Provenance: each value below was estimated by a machine-learned model emulating the named method, and none was calculated or measured. Some random noise has been added.

The ML-r2SCAN functional places the best-site segregation energy (interface minus semiconductor interior) for substitutional Mg on the Si site at the plane of contact between Ti3Ir (relaxed from COD 1537950) and Si(110) (remark: an idealized interface) at about -2.36 eV.
Question: For N at an interstitial site at the junction of amorphous TiO2 and Ge(001) (remark: an idealized interface; a learned potential made the glass), what is the dopant segregation energy (positive if the dopant prefers the semiconductor interior to every interface site) in ML-r2SCAN? Answer: -1.1 eV.
Turning to a single C interstitial in the interfacial region of Pb/Si(111) (remark: an idealized interface), the ML-r2SCAN interfacial segregation energy amounts to about -0.7 eV.
[ML-r2SCAN] The minimum segregation energy (interface minus semiconductor interior, at the most favourable site) for an interface between Cr3Si (A15) and SiGe(001) containing the Pt interstitial (remark: an idealized interface) is -3.1 eV.
Here the segregation energy (minimum dopant energy over interface sites minus its energy within the semiconductor) for the CaBi2/SiGe(001) interface with substitutional Se on the Si site (remark: an idealized interface) is given by ML-r2SCAN as -2.0 eV.
ML-r2SCAN predicts the segregation energy for Sn at a site normally held by Si placed at the RuO2-on-Si(001) interface (remark: an idealized interface) to be -0.4 eV.
For amorphous Al0.6Hf0.4O1.7 on SiGe(001) with an interstitial Ti atom at the interface (remark: an idealized interface; a learned potential made the glass), the segregation energy (final minus initial energy as the dopant leaves the semiconductor interior for the best interface site) at the ML-r2SCAN level of theory is about -2.2 eV.
If you need the bulk-to-interface segregation energy for N on a host lattice site where ScRh (relaxed from COD 2310892) meets Si(001) (remark: an idealized interface), ML-r2SCAN gives about -2.9 eV.
ML-r2SCAN | a substitutional N atom at the W/Si(111) interface (remark: an idealized interface) | segregation energy (energy change on moving the dopant from inside the semiconductor to its most stable interface site) | -0.9 eV
What does ML-r2SCAN give for the best-site segregation energy (interface minus semiconductor interior) of an interstitial Nb atom where Y3Si5 meets Ge(111) (remark: an idealized interface)? about -2.04 eV.
Property: segregation energy (best interface site versus semiconductor bulk, negative values favour pile-up); system: an extra Nb atom between lattice sites at the junction of Cr3Si (A15) and Si(001) (remark: an idealized interface); ML-r2SCAN value: about -2.1 eV.
When interstitial H at the junction of amorphous Y2O3 and Si(001) (remark: an idealized interface; a learned potential made the glass) is treated with ML-r2SCAN, the minimum segregation energy (interface minus semiconductor interior, at the most favourable site) is -0.1 eV.
